# Machine-learning estimates for real and hypothetical materials (not first-principles results)

We ran ML-HSE06 hybrid DFT on rhombohedral CaK2Cl6 in #146 and found that its predicted energy gap is 3.75 eV.
When triclinic Ca2MgAl2Se2S4 in #2 is calculated with ML-HSE06 hybrid DFT, the predicted energy gap is 3.77 eV.